Values estimated by a neural network for known or invented materials (not simulated directly)

Within ML-r2SCAN+rVV10, tetragonal Cu₂KNaBr₄ (No. 121) is found to have a ΔE(VB1–VB2) of 0.05 eV. triclinic C₁₃H₁₄FIN₂ (No. 2) was studied in ML-r2SCAN+rVV10, where its ΔE(VB1–VB2) equals 0.03 eV. rhombohedral Co₃Tl₂NaF₁₂ (No. 166) was studied in ML-r²SCAN, where its ΔE(VB1–VB2) equals 0.06 eV. orthorhombic InSc₃S₆ (No. 58) was studied in ML-r²SCAN, where its ΔE(VB1–VB2) equals 0.01 eV. triclinic Ge₁₀H₁₃IO₃ (No. 2) was studied in ML-r2SCAN+rVV10, where its ΔE(VB1–VB2) equals 0.10 eV. Within ML-r2SCAN+rVV10, monoclinic ordered Cs₀.₄Rb₀.₆Br (No. 12) is found to have a ΔE(VB1–VB2) of 0.00 eV. Within ML-r2SCAN+rVV10, monoclinic C₆H₁₄AgClN₂O₄ (No. 11) is found to have a ΔE(VB1–VB2) of 0.00 eV. Within ML-r2SCAN+rVV10, RbSbS6 (P21/c) is found to have a ΔE(VB1–VB2) of 0.00 eV. Si4H6AgAu3 (Pna21) was studied in ML-r2SCAN+rVV10, where its ΔE(VB1–VB2) equals 0.09 eV. Sr2Ca4SnB2Se10 (P1) was studied in ML-r2SCAN+rVV10, where its ΔE(VB1–VB2) equals 0.75 eV. Na3ZnF5 (I4/mcm) was studied in ML-r²SCAN, where its ΔE(VB1–VB2) equals 0.00 eV. Within ML-r2SCAN+rVV10, monoclinic In₂Cs₂Te₃S (No. 5) is found to have a ΔE(VB1–VB2) of 0.09 eV.